ML estimates for possibly hypothetical materials (not calculations).

When a-LaLuO3 in contact with GaN is calculated with ML-r²SCAN with hybrid band edges (remark: a learned potential made the glass; this method failed a lab check), the electron injection barrier is 1.59 eV.
When a-Sr0.5Ti0.5O0.91N0.39 in contact with 1L-WSe2 is calculated with ML-r²SCAN with hybrid band edges (remark: a learned potential made the glass; this method failed a lab check), the electron injection barrier is 2.19 eV.
We ran ML-r²SCAN with hybrid band edges on a-Be0.8Si0.2O1.2 in contact with InAs (remark: a learned potential made the glass; this method failed a lab check) and found that its electron injection barrier is 4.70 eV.
We ran ML-r²SCAN with hybrid band edges on a-La0.7Ga0.3O1.5 in contact with Ge (remark: a learned potential made the glass; this method failed a lab check) and found that its electron injection barrier is 2.51 eV.
We ran ML-r²SCAN with hybrid band edges on a-Si0.8Nd0.2O1.9 in contact with 1L-WSe2 (remark: a learned potential made the glass; this method failed a lab check; 4f levels left out) and found that its electron injection barrier is 2.03 eV.
We ran ML-r²SCAN with hybrid band edges on a-N0.6Mg0.4O1.9 in contact with Si (remark: a learned potential made the glass; this method failed a lab check) and found that its electron injection barrier is 1.80 eV.
When a-Al0.6Y0.4O1.29N0.14 in contact with 4H-SiC is calculated with ML-r²SCAN with hybrid band edges (remark: a learned potential made the glass; this method failed a lab check), the electron injection barrier is 0.67 eV.
When amorphous Sc0.8Hf0.2O1.6 on 4H-SiC is calculated with ML-r²SCAN with hybrid band edges (remark: a learned potential made the glass; this method failed a lab check), the electron injection barrier is 0.62 eV.